Learned estimates of DFT results for real and hypothetical materials (not first-principles results):

ML-DFT-r2SCAN gives tetragonal Sr2Mg4SnGe3 [#115] a predicted band gap E_g of 0.0 eV.
ML-r2SCAN with HSE06's shift gives amorphous Ta58Te42 oxide (remark: a learned potential made the glass; this method failed a lab check) a predicted Tauc optical gap of 4.0 eV.
ML-r2SCAN+rVV10 with HSE06 band edges gives monolayer SnS on a Rh (111) electrode (remark: this method failed a lab check) a Schottky barrier Φ_n of 0.8 eV.
ML-HSE06 + SOC predicts that Si0.53125Ge0.46875/In0.25Ga0.75As on Si0.25Ge0.75(110) (remark: this method failed a lab check) has a valence-band edge of the first layer above that of the second layer of 0.0 eV.
ML-r2SCAN+rVV10 with HSE06 band edges gives the Pd (100) [Fm-3m]/AlP (100) [F-43m] interface (remark: this method failed a lab check) a Schottky barrier Φ_n of 1.1 eV.
ML-DFT-r2SCAN predicts that trigonal C10H17NO3(01-11) [#164] has a surface energy per unit area of 0.1 J/m^2.
ML-DFT-r2SCAN predicts that the Hf2Ni/AlGaN2 (000-1) interface has an interface energy E_int of -1.4 J/m^2.
ML-DFT-r2SCAN gives the (122) surface of Nb12MoS22O11 [P-1] an ionization energy of 5.9 eV.
ML-r2SCAN+rVV10 gives KBr (110) (rock salt structure) covered by Ir (111) (remark: this method failed a lab check) a reversible work per unit area to separate the interface into two free surfaces of 0.6 J/m^2.
ML-r2SCAN+rVV10 with HSE06 band edges gives Fm-3m Pt(100) on I4/mmm Ba4As2O(001) (remark: this method failed a lab check) a Schottky barrier Φ_n of 0.3 eV.
ML-r2SCAN+rVV10 gives amorphous Nb0.56Zn0.44OxNy (N/(N+O) = 0.42) (remark: a learned potential made the glass) a modulus of elasticity of 109 GPa.
ML-DFT-r2SCAN gives monoclinic LaPdF7(110) [#14] a surface energy per unit area of 0.4 J/m^2.
ML-DFT-r2SCAN gives a dilute Si solute in Rh [Fm-3m] a heat of solution with respect to the pure elemental solute of -1.6 eV.
ML-DFT-r2SCAN gives a neutral O vacancy in orthorhombic Ga2AlO4 [#74] (O-rich limit) an energy of formation of 4.4 eV.
ML-r2SCAN+rVV10 with HSE06 band edges gives Al(001) on CaCO3(10−14) (calcite structure) a Schottky barrier Φ_n of 2.9 eV.
ML-DFT-r2SCAN predicts that tetragonal Rb2ScGa9C2Se12(112) [#115] has a surface energy per unit area of 0.5 J/m^2.